Approximate values: calculated results with some random noise added.

For reference, the approximate DFT-r2SCAN transition level ε(5+/7+) measured from the VBM for a pair made of Al on the La site and N on the O site in hexagonal La₂O₃ (#164) (remark: the host may rearrange around Al_La–N_O(+7); Al_La–N_O(+7) may not be converged; Al_La–N_O(+5) may not be converged) is about -0.21 eV.
Within approximate DFT-HSE06, the transition level ε(−/+) measured from the VBM for Cl on S's site in zinc-blende ZnS (F-43m) (remark: the host may rearrange around Cl_S(-1); at or just beyond a band edge in HSE06) comes to about 3.2 eV.
According to approximate PBE0, the transition level ε(−/+) measured from the VBM for a pair made of N on the O site and Sr on the La site in rhombohedral AlLaO₃ (#167) (remark: the host may rearrange around N_O–Sr_La(+1)) equals 1.95 eV.
The entry for F on O's site next to La on Hf's site in HfSiO4 (I41/amd) records the approximate PBE0 transition level ε(0/+) measured from the VBM as 1.0 eV.
Our approximate DFT-HSE06 estimate of the transition level ε(2−/0) measured from the VBM for Ge on Y's site next to Si on Y's site in cubic Y2O3 (Ia-3) is about 4.34 eV.
For a system consisting of a pair made of Be on the Al site and a vacant N site in aluminum nitride AlN, the approximate PBE0 transition level ε(0/+) measured from the VBM is about 2.53 eV.
The short answer is that the approximate PBE0 transition level ε(4−/−) measured from the VBM for Ta on Hf's site next to Y on Hf's site in HfZrO4 (Pc, an ordered alloy) (remark: some electrons of Ta_Hf–Y_Hf(-4) may be the host's own) is about 5.6 eV.
Checked the approximate DFT-HSE06 transition level ε(−/0) measured from the VBM for the NV center in C (#227) and got 2.72 eV.
With exchange and correlation described by approximate PBE0, the transition level ε(4−/3−) measured from the VBM for a pair made of C on the O site and Ca on the Hf site in monoclinic HfO₂ (#14) is 4.62 eV.
What does approximate DFT-HSE06 give for the transition level ε(3−/2−) measured from the VBM of a pair made of a vacant O site and H at an interstitial site in sinoite (Si₂N₂O) (remark: the host may rearrange around v_O–H_i(-3); at or just beyond a band edge in HSE06)? 6.69 eV.
Result for a pair made of Li on the Mg site and Li on the Mg site in magnesium oxide MgO, approximate PBE0 level, transition level ε(−/0) measured from the VBM: about 1.06 eV.
The approximate PBE0 number for the transition level ε(+/2+) measured from the VBM of a pair made of Hf on the Si site and Cu at an interstitial site in α-quartz SiO₂ (#154) is 2.01 eV.
The transition level ε(3−/−) measured from the VBM obtained with approximate DFT-HSE06 for a pair made of Al on the Hf site and Ba on the Hf site in m-HfO₂ (remark: the host may rearrange around Al_Hf–Ba_Hf(-1)) is 1.99 eV.
Applied to a pair made of substitutional Au and substitutional B in Si, approximate DFT-HSE06 gives the transition level ε(−/0) measured from the VBM as 0.80 eV.
Turning to a pair made of Sn on the Hf site and Cu at an interstitial site in monoclinic HfO₂ (#14), the approximate DFT-r2SCAN transition level ε(+/2+) measured from the VBM amounts to 1.75 eV.
Q: What is the approximate DFT-HSE06 transition level ε(2+/3+) measured from the VBM for a pair made of Sn on the Hf site and N at an interstitial site in monoclinic HfO₂ (#14)? A: about 1.47 eV.
Property: transition level ε(−/+) measured from the VBM; system: interstitial H next to interstitial O in InGaZnO4 (P2/m, an ordered alloy); approximate PBE0 value: about 2.12 eV.
